Machine-learning estimates (not simulated directly)

With ML-r²SCAN+rVV10 with HSE06 band edges, we obtain for the AgI(110)/BeTe(110) heterointerface a valence offset (film less substrate) of -0.71 eV.
With ML-r²SCAN+rVV10 with HSE06 band edges, we obtain for the Ba2BiSbO6(01-12)/CdTe(100) heterointerface a valence offset (film less substrate) of -0.63 eV.